Learned estimates of DFT results (not simulated directly).

ML-r²SCAN run on BaNd2CoSe5 (space group I4/mcm, No. 140), at T = 300 K finished: lattice thermal conductivity κ_l in the absence of isotopic disorder = 1.01 W/(m K)
ML-r²SCAN run on CaPdF6 (space group R-3, No. 148) finished: directionally averaged lattice thermal conductivity κ_l at 300 K for a monoisotopic composition (Peierls–Boltzmann equation, r2SCAN) = 1.90 W/(m K)
ML-r2SCAN+rVV10 run on C16H18N4S2 (space group P2_1/c, No. 14) finished: bulk modulus B_0 = 12.2 GPa
ML-r2SCAN+rVV10 with HSE06 band edges run on 1L SnSe2/TaSe2 (remark: this method failed a lab check) finished: electron injection barrier = 0.52 eV